ML-r²SCAN+D3 gives a-As32Se61S7 (remark: a learned potential made the glass) a formation energy of -0.01 eV atom⁻¹. ML-r²SCAN+D3 predicts that a-Ga20Ge15Se31S34 (remark: a learned potential made the glass) has a formation energy of -0.42 eV atom⁻¹.